Predictions of a model fitted to DFT for possibly hypothetical materials.

rhombohedral nickel titanate (0001) covered by cubic TmMg (111) by ML-r²SCAN+rVV10 with HSE06 band edges (remark: this method failed a lab check; 4f levels left out) => electron injection barrier 0.74 eV
Hf4N5 [I4/m] by ML-PBEsol+SOC => ρ(300 K) 35.5 μΩ cm